Compound  Theory  Remark  Work of separation W$_{sep}$ [J/m²]
Ir(001)–O-ended PtCoO$_{2}$(0001) interface  ML-r2SCAN+rVV10  this method failed a lab check  3.42
Ca(111)–ReB$_{2}$(11−20) interface  ML-r2SCAN+rVV10  this method failed a lab check  3.03
Ce(111)–polar orthorhombic hafnia-type ZrO$_{2}$(210) interface  ML-r2SCAN+rVV10  this method failed a lab check  1.78
Pt(111) on BeAl2O4(101) (olivine structure)  ML-r2SCAN+rVV10  this method failed a lab check  1.22
Cu$_{3}$Au(111)–BaO-ended BaZrO$_{3}$(001) interface  ML-r2SCAN+rVV10  this method failed a lab check  0.81
Sb(0001)–MoB(110) interface  ML-r2SCAN+rVV10  this method failed a lab check  1.25
Ni(111)–Ta$_{2}$Si(112) interface  ML-r2SCAN+rVV10  this method failed a lab check  4.57
Pb(001) on MgCO3(10−14) (calcite structure)  ML-r2SCAN+rVV10  this method failed a lab check  0.28
Ni(111)–TiSi-ended Ti$_{5}$Si$_{3}$(10−11) interface  ML-r2SCAN+rVV10  this method failed a lab check  4.12
Pd(111) on Ta-ended Ta2B(001) (CuAl2 structure)  ML-r2SCAN+rVV10  this method failed a lab check  5.52
Sc(0001)–NaCl(110) interface  ML-r2SCAN+rVV10  this method failed a lab check  0.74
Pd(111)–CaO(001) interface  ML-r2SCAN+rVV10  this method failed a lab check  1.13